Surrogate-model predictions

According to ML-predicted r2SCAN+rVV10, RuP₂(010) grown on CaSO₄(001) has a work of separation (WoS) of 0.26 J/m2.
At the ML-predicted r2SCAN+rVV10 level, Fm-3m TbTe(100) on P6/mmm YCu5(0001) shows a work of separation (WoS) of 1.6 J/m2.
At the ML-predicted r2SCAN+rVV10 level, Hf₃Te₂(001) grown on Nb₂AlC(0001) shows a work of separation (WoS) of 2.11 J/m2.
At the ML-predicted r2SCAN+rVV10 level, YGa₂(0001) grown on V₂B₃(010) shows a work of separation (WoS) of 3.28 J/m2.
At the ML-predicted r2SCAN+rVV10 level, P-31m Ta2N(0001) on Fm-3m Rb2O(111) (remark: this method failed a lab check: work of separation) shows a work of separation (WoS) of 0.48 J/m2.
At the ML-predicted r2SCAN+rVV10 level, Ir(111) grown on δ-NbN(100) shows a work of separation (WoS) of 3.89 J/m2.
According to ML-predicted r2SCAN+rVV10, ScRh₃(110) grown on LaN(100) (remark: this method failed a lab check: work of separation) has a work of separation (WoS) of 3.06 J/m2.
At the ML-predicted r2SCAN+rVV10 level, Ag₂SiS₃(101̄) grown on Ca₂SnO₄(010) shows a work of separation (WoS) of 0.85 J/m2.
At the ML-predicted r2SCAN+rVV10 level, Li₃Sb(111) grown on Sr₂Si(010) shows a work of separation (WoS) of 0.91 J/m2.
According to ML-predicted r2SCAN+rVV10, Sr₂Ru₃O₁₀(100) grown on LaCuOS(001) (remark: this method failed a lab check: work of separation) has a work of separation (WoS) of 1.15 J/m2.
According to ML-predicted r2SCAN+rVV10, P-31m BaSb2O6(10-12) on P2/c YTaO4(001) has a work of separation (WoS) of 1.47 J/m2.
According to ML-predicted r2SCAN+rVV10, Ni(110) grown on trigonal SiO₂(101̄1) (remark: this method failed a lab check: work of separation) has a work of separation (WoS) of 2.35 J/m2.
At the ML-predicted r2SCAN+rVV10 level, the Co(0001)/Ca-terminated orthorhombic perovskite-structured CaSnO₃(010) interface (remark: this method failed a lab check: a work of adhesion's change between two substrates) shows an interfacial cleavage energy of 1.18 J/m2.
At the ML-predicted r2SCAN+rVV10 level, VIr₃(100) grown on Cu₆Sn₅(001) shows a work of separation (WoS) of 4.13 J/m2.
At the ML-predicted r2SCAN+rVV10 level, Zr₅Si₃(0001) grown on AgCuS(001) (remark: this method failed a lab check: work of separation) shows a work of separation (WoS) of 3.33 J/m2.
According to ML-predicted r2SCAN+rVV10, P42/mnm RuO2(101) on Pm-3m YMg(100) has a work of separation (WoS) of 5.45 J/m2.
At the ML-predicted r2SCAN+rVV10 level, Fm-3m RbF(100) on P213 ZrOS(110) shows a work of separation (WoS) of 0.6 J/m2.
At the ML-predicted r2SCAN+rVV10 level, TiSi₂(001) (Fddd) grown on AgLaOS(102) (remark: this method failed a lab check: work of separation) shows a work of separation (WoS) of 1.43 J/m2.
According to ML-predicted r2SCAN+rVV10, SrNb₄O₆(001) grown on PdCoO₂(011̄2) has a work of separation (WoS) of 1.82 J/m2.
According to ML-predicted r2SCAN+rVV10, Cr₂AlC(0001) grown on LaSn₃(100) has a work of separation (WoS) of 3.39 J/m2.
According to ML-predicted r2SCAN+rVV10, YMg(100) grown on CuAu₃(100) has a work of separation (WoS) of 3.64 J/m2.
According to ML-predicted r2SCAN+rVV10, CaH₂(011) grown on BaMg₂Bi₂(101̄1) has a work of separation (WoS) of 0.94 J/m2.
At the ML-predicted r2SCAN+rVV10 level, Pt(110) grown on YB₄(100) shows a work of separation (WoS) of 4.56 J/m2.
According to ML-predicted r2SCAN+rVV10, Fm-3m K2Te(111) on R-3m Ba3V2O8(0001) has a work of separation (WoS) of 0.73 J/m2.